Surrogate-model predictions

Within ML-estimated HSE06, C on O's site next to interstitial Fe in m-ZrO2 is found to have a binding energy of the neutral pair of 2.5 eV.
Within ML-predicted HSE06, Ga on C's site next to a vacancy of C in 4H-SiC is found to have a binding energy (positive if they attract) (Ga_C(-1) + v_C(+1) → Ga_C–v_C(0)) of 1.82 eV.
A Ti_Hf substitution next to an extra, interstitial H atom in monoclinic HfO2 was studied in ML-estimated HSE06, where its complex binding energy, Ti_Hf(0) + H_i(+1) → Ti_Hf–H_i(+1) equals 0.2 eV.
A complex of Ge on the Al sublattice and one K atom in an interstitial position at nearest-neighbour separation in α-Al2O3 in R-3c was studied in ML-estimated HSE06, where its binding energy for Ge_Al(-1) + K_i(+1) → Ge_Al–K_i(0) equals 0.88 eV.
The 1NN complex of an empty N lattice site with a single Be interstitial in wurtzite GaN in P63mc was studied in estimated HSE06, where its binding energy (positive if they attract) (v_N(+1) + Be_i(+2) → v_N–Be_i(+3)) equals -0.49 eV.
Within ML-predicted HSE06, a complex of Al replacing an In atom and Be at an In site in bixbyite In2O3 in Ia-3 is found to have a binding energy (positive if they attract) (Al_In(0) + Be_In(0) → Al_In–Be_In(0)) of 0.15 eV.
Within ML-predicted HSE06, bismuth replacing a silicon atom paired with a Be_i interstitial in silicon is found to have a Fermi-level-dependent binding energy at the valence band's top of -0.6 eV.